{"formula": "chromium tetraboride", "sg": "I4/m", "xc": "ML-PBEsol", "resistivity at 300 K [μΩ cm]": 16.4}
{"formula": "CdZn4O5", "sg": "I-4m2", "case": "In on Cd's site", "xc": "ML-HSE06", "remark": "further charges may be stable", "transition level above valence band (+1/0) [eV]": 1.87}
{"formula": "single-layer h-BN/RhTe2", "xc": "ML-r2SCAN+rVV10", "unrelaxed work of separation [J/m²]": 0.25}
{"formula": "Ce(111) on AlF3(01−12) (rhombohedral trifluoride structure)", "xc": "ML-r2SCAN+rVV10", "remark": "this method failed a lab check", "work of separation [J/m²]": 1.07}
{"formula": "hexagonal CaTa4O11 (10-12)/rhombohedral AlF3 (10-14)", "xc": "ML-r2SCAN+rVV10", "remark": "this method failed a lab check", "work of separation [J/m²]": 1.53}
{"formula": "Rb2SnNpS4", "sg": "R-3c", "xc": "ML-r2SCAN+rVV10", "electron effective mass [m_e]": 8.2}
{"formula": "Hf2ZrS6", "sg": "C2/m", "case": "(10-1)-oriented surface", "xc": "ML-r2SCAN+rVV10", "surface energy [J/m2]": 0.43}
{"formula": "PbMgO3", "sg": "R3c", "xc": "ML-r2SCAN+U", "electron effective mass [m_e]": 0.271}